According to ML-r2SCAN+U, the (100) surface plane of Ag$_2$SrO$_2$ (No. 141) has an IP of 4.37 eV.
At the ML-r2SCAN+rVV10 level, the (11$\bar{2}$0) surface plane of SrSe (No. 186) shows an IP of 4.77 eV.
According to ML-DFT (r2SCAN), the (11$\bar{2}$0) surface plane of TaBe$_3$N$_3$ (No. 187) has an IP of 4.08 eV.
According to ML-r2SCAN+rVV10, the (001) surface plane of WRb$_2$O$_4$ (No. 12) has an IP of 6.68 eV.
According to ML-DFT (r2SCAN), the (114) surface plane of Mg$_4$Te$_3$Se (No. 115) has an IP of 6.09 eV.
At the ML-DFT (r2SCAN) level, the ($\bar{1}$11) surface plane of CuCrOTe (No. 1) shows an IP of 4.59 eV.
According to ML-DFT (r2SCAN), the (0001) surface plane of TlAl(CF$_{3}$)$_{2}$ (R-3, rhombohedral) has an IP of 6.45 eV.
At the ML-r2SCAN+rVV10 level, the (001) surface plane of Bi$_2$K$_8$Po (No. 71) shows an IP of 2.21 eV.